None of the values below was calculated or measured; each is a machine-learned estimate of what the named method would yield. Some random noise has been added.

When the Cu(001)-on-Al-ended 211 MAX-type V2AlC(0001) interface carrying F at 0.44 monolayer coverage (remark: not checked against measurements) is treated with ML-r2SCAN, the work of separation after relaxation is about 0.8 J/m2.
As for the Ir(001)/zircon-type YVO4(100) interface with B at 7.9 atoms per nm² (remark: this method failed a lab check: a work of adhesion's change between two substrates), the relaxed interfacial work of separation with ML-r2SCAN+rVV10 comes out at 0.9 J/m².
Method: ML-r2SCAN; property: relaxed work of separation (cost per unit area of detaching the film, with the impurity on the more favourable face); structure: a film of CuAu(101) on Zr-ended ZrB2(0001) (aluminium diboride structure) with 3.8e14 atoms/cm² of F at the interface (remark: not checked against measurements); value: 1.7 J/m².
The ML-r2SCAN number for the relaxed separation work (lower of the values for leaving the impurity on the film or on the substrate) of W(110) on orthorhombic perovskite-type CaZrO3(001) with Cl at a dose of 8.7e14 cm^-2 trapped beneath the film (remark: not checked against measurements) is 0.2 J/m2.
The ML-r2SCAN+rVV10 relaxed separation energy per unit area for the Fe(110)/Al-ended LiAlO2(101) (γ-LiAlO2 structure) interface after the addition of S impurities at 4.8e14 cm⁻² (remark: this method failed a lab check: a work of adhesion's change between two substrates) is about 0.8 J/m².
The ML-r2SCAN+rVV10 data give the relaxed work of adhesion for Ca(111) on bixbyite-type Sc2O3(110) with H impurities at 1.3e15 cm⁻² trapped beneath the film (remark: this method failed a lab check: a work of adhesion's change between two substrates) as 1.5 J/m2.
Method: ML-r2SCAN+rVV10; property: work of separation after relaxation; structure: Co(0001) in contact with HfO2(111) (baddeleyite structure) across an interface containing Cl at 14.4 atoms per nm² (remark: this method failed a lab check: a work of adhesion's change between two substrates); value: 0.7 J/m2.
The work of separation (relaxed, with the impurity staying on whichever surface gives the lower energy) obtained with ML-r2SCAN for TiN(001) on C49-type TiSi2(001) with F at 0.60 monolayer coverage trapped beneath the film (remark: not checked against measurements) is about 0.8 J/m².
The ML-r2SCAN+rVV10 prediction for the relaxed work of adhesion of the Pt(111)/ZrO2(001) (baddeleyite structure) interface with a sheet density of 6.5e14 Al atoms per cm² (remark: this method failed a lab check: a work of adhesion's change between two substrates) is 2.1 J/m².
The short answer is that the ML-r2SCAN work of separation after relaxation for Ti(0001) deposited over 6.0 atoms of F per square nanometre on ScN(001) (rock salt structure) (remark: not checked against measurements) is about 1.46 J/m2.
Turning to Ag(001) bonded to polar orthorhombic hafnia-type HfO2(210) with 2/3 ML of Si in between (remark: not checked against measurements), the ML-r2SCAN relaxed work of adhesion amounts to 0.6 J/m2.
The ML-r2SCAN data give the relaxed adhesion energy (work per area to split the interface, minimized over which surface keeps the impurity) for the interface between Ti(0001) and BaO-ended BaZrO3(001) (cubic perovskite structure) containing Si impurities at 7.4e14 cm⁻² (remark: not checked against measurements) as about 1.2 J/m2.
ML-r2SCAN+rVV10 predicts the relaxed work of separation for a film of Pd(001) on W-ended CuAl2-type W2B(001) with 1.6 C atoms per square nanometre at the interface (remark: this method has passed no lab check, and failed one on pairs that react) to be 5.4 J/m².
Evaluating the work of separation for the NiAl(110)-on-Ti2N(110) (anti-rutile structure) interface carrying F impurities at 6.3e14 cm⁻² (remark: this method has passed no lab check, and failed one on pairs that react) with ML-r2SCAN+rVV10 gives 0.56 J/m2.
